Estimated by a model fitted to DFT

estimated HSE06 predicts that the 1NN complex of one As atom in place of a host O atom with the Ga_Al substitutional defect in α-Al2O3 has a stabilization energy of the pair in As_O(+3) + Ga_Al(0) → As_O–Ga_Al(+3) of 0.57 eV.
ML-predicted HSE06 gives Mo occupying one Si site and the C_N substitutional defect side by side in Si2N2O (space group Cmc21) a binding energy (positive if they attract) (C_N(0) + Mo_Si(+1) → C_N–Mo_Si(+1)) of 1.57 eV.
ML-HSE06 predicts that the 1NN complex of a single Na interstitial with interstitial K in α-quartz SiO2 has a binding energy (Fermi level at the valence band's top) of -0.96 eV.
ML-estimated HSE06 predicts that Cr at an interstitial site with Mn at a site normally held by Ga as its nearest neighbour in hexagonal GaN has a binding energy of the 0 complex of 1.49 eV.
surrogate HSE06 predicts that the N interstitial, q = +1 in zinc-blende GaP has a hopping barrier for long-range diffusion of 1.54 eV.
ML-HSE06 predicts that a nearest-neighbor pair of an extra, interstitial F atom and a P atom occupying an In site in bixbyite In2O3 (space group Ia-3) has a binding energy with the Fermi level at the conduction band's bottom of 1 eV.
ML-predicted HSE06 predicts that the nearest-neighbour configuration of the S_Se substitutional defect and Ti at a site normally held by Zn in zinc-blende ZnSe (remark: shallow levels aren't counted) has a +2/+1 thermodynamic level (from VBM) of 0.87 eV.
surrogate r2SCAN predicts that Ta interstitial with charge +1 in ZnS (zinc-blende) has a migration barrier of 1.13 eV.
ML-predicted r2SCAN predicts that Se_O with a neighbouring V_O in the 0 charge state in GeO2 (space group P3121) (α-quartz) has an activation energy for migration of 3.47 eV.
estimated HSE06 gives Re substituting for Si next to an extra, interstitial F atom in zircon, ZrSiO4 a binding energy in the neutral charge state of 3.8 eV.
surrogate HSE06 gives C-site As with an adjacent C vacancy [+1] in 3C-SiC a kinetic barrier to long-range diffusion of 5.42 eV.
surrogate HSE06 predicts that S replacing an O atom paired with Sb replacing a Ga atom in crystalline InGaZnO4, with Ga and Zn ordered in rows (remark: shallow levels aren't counted) has a thermodynamic charge transition level (+4/+2) from the valence band of 0.42 eV.
ML-HSE06 gives Y on Hf's site next to interstitial Li in HfO2 (space group Pca21) a binding energy evaluated at the host's own trapped hole's level of -0.01 eV.
surrogate HSE06 gives the nearest-neighbour pair of the Cu_Ga substitutional defect and Hf occupying one Ga site in beta-Ga2O3 (space group C2/m) a binding energy of the complex formed via Cu_Ga(-2) + Hf_Ga(+1) → Cu_Ga–Hf_Ga(-1) of 1.03 eV.
estimated r2SCAN predicts that migration of interstitial W in GaAs (space group F-43m) (zinc-blende, charge +1) has an activation energy for migration of 1 eV.
surrogate HSE06 predicts that Ga at a W site next to P in place of one Se atom in bulk 2H-WSe2 (remark: shallow levels aren't counted) has a transition level above valence band (-1/-2) of 0.78 eV.